Surrogate-model predictions

ML-HSE06 run on Hf0.5Zr0.5O2 in hafnia's polar orthorhombic form, with Hf and Zr in alternate (001) planes, Ta replacing a Hf atom next to Te on the O site finished: binding energy (positive if they attract) (between neutral defects) = 0.63 eV
ML-HSE06 run on hafnon (HfSiO4), Ga on Si's site next to Mg on Hf's site finished: pair binding energy for a Fermi level at the valence band's top = 0.42 eV